Ca5Si2As6 (#55) was studied in ML-r2SCAN+rVV10, where its formation energy equals -1.0 eV/atom.